# Approximate values from a learned model for possibly hypothetical materials

1. cubic LaZn(110) deposited on cubic YNi2(100), fit 3: ML-r2SCAN+rVV10 (remark: this method failed a lab check) work of separation 2.6 J/m^2
2. triclinic SrGe4Se5 (space group P-1, triclinic): ML-r2SCAN+rVV10 hole effective mass 0.6 m₀
3. AlGaAs2 channel with an a-Ba2Er2O5 dielectric: ML-r2SCAN with hybrid band edges (remark: a learned potential made the glass; this method failed a lab check; 4f levels left out) conduction band discontinuity (Ba2Er2O5 relative to AlGaAs2) 0.8 eV
4. orthorhombic neodymium gallium telluride (Nd3GaTe2) (space group Fddd, orthorhombic), (103) surface plane: ML-r2SCAN+rVV10 vacuum work function 3.5 eV
5. monoclinic MgIn2Bi2 intermetallic (space group Cm, monoclinic), (010) surface plane: ML-r2SCAN+rVV10 surface energy 0.5 J/m^2
6. Sb in Cu at 750 K: ML-r2SCAN meta-GGA ΔG_seg (bulk → GB) -0.7 eV
7. Cs2VSbSeS4 (space group Pnma), (100) surface: ML-r2SCAN meta-GGA ionization energy 4.9 eV
8. Rb3NaIrO6 (space group R-3c): ML-r2SCAN meta-GGA modulus of elasticity in shear 21 GPa